Sr3Ge2Te6(0001) (R-3c) by ML-r2SCAN -> surface energy σ 0.25 J/m2
BSF(11-20) (P3c1) by ML-r2SCAN+rVV10 -> surface energy σ 0.41 J/m2
ZnAl4As4Se (R3m), (0001) surface by ML-r2SCAN+rVV10 -> surface energy σ 0.98 J/m2
Zn13Pt2(001) (P-1) by ML-r2SCAN -> surface energy σ 0.98 J/m2
Al3Ag2Ca2(112) (C2/m) by ML-r2SCAN -> surface energy σ 0.88 J/m2
Nd2Ti2O7 (P21), (102) surface by ML-r2SCAN+rVV10 -> surface energy σ 1.42 J/m2
Tc2VSb(111) (Fm-3m) by ML-r2SCAN+rVV10 -> surface energy σ 2.65 J/m2
GeSeCl2 (Pna21), (010) surface by ML-r2SCAN -> surface energy σ 0.03 J/m2
MgScO2(O2) (Cm), (11-4) surface by ML-r2SCAN -> surface energy σ 0.81 J/m2
Cu7TiSc42LiAs15(0001) (P-62m) by ML-r2SCAN -> surface energy σ 1.30 J/m2
Mn2ScSb(331) (Fm-3m) by ML-r2SCAN -> surface energy σ 0.95 J/m2
HfBeGa2 (P4/mmm), (100) surface by ML-PBEsol -> surface energy σ 1.68 J/m2